Crystal & Symmetry & System & Method & Remark & Result \\
\hline
Ti(0001)/polar orthorhombic hafnia-structured ZrO$_2$(110) stack & - & - & ML-r²SCAN+rVV10 & this method failed a lab check & ideal work of separation (W$_{sep}$) 2.8 J/m2 \\
Ag$_2$AsGa$_3$La$_4$Pd$_2$ & Cmcm, #63 & - & ML-r²SCAN & - & bulk modulus B$_0$ 76 GPa \\
single-layer TiS$_3$ contacted by NiSi$_2$(110) & - & - & ML-r²SCAN+rVV10 & - & unrelaxed W$_{sep}$ 0.6 J/m2 \\
Co$_4$GeNi$_3$ & P4/mmm, #123 & (221) facet & ML-r²SCAN & - & vacuum work function 4.7 eV \\
Cr(110)/BaO(110) stack & - & - & ML-r²SCAN+rVV10 with HSE06 band edges & - & Schottky barrier height for electrons -0.1 eV \\
Ge$_{31}$Se$_{51}$S$_{18}$ glass & - & - & ML-r²SCAN with HSE06's shift & a learned potential made the glass; this method failed a lab check & estimated Tauc bandgap E$_g$ 1.7 eV \\
amorphous B96Fe4 oxide & - & - & ML-r²SCAN+rVV10 & a learned potential made the glass & E$_{form}$ -2.6 eV/atom \\
AlN(0001)A grown on B$_6$As(0001) & - & - & ML-r²SCAN+rVV10 with HSE06 band edges & - & VBO (AlN relative to B$_6$As) -0.9 eV \\
CdCu$_2$SnTe$_4$ & P-6m2, #187 & - & ML-PBEsol & - & estimated band gap 0.0 eV \\
Mg$_3$S$_5$Sr$_2$ & I4/mmm, #139 & neutral Mg vacancy, Mg-rich & ML-r²SCAN & - & energy of formation 4.5 eV \\
GaAs0.9375P0.0625/In0.125Ga0.875As on In0.1875Ga0.8125As(001) & - & - & ML-HSE06 with spin–orbit coupling & this method failed a lab check & VBO (GaAs$_{0.9375}$P$_{0.0625}$ relative to In$_{0.125}$Ga$_{0.875}$As) 0.0 eV \\
SSr & Fm-3m, #225 & substitutional Ce impurity at the Sr site, in the growth that favours it most & ML-r²SCAN+rVV10 with HSE06 band edges & further charges may be stable & defect formation energy at mid-gap -0.6 eV \\